For the model, S<sub>4</sub>O<sub>11</sub> gets an ML-estimated electron effective mass of 1.5 m0.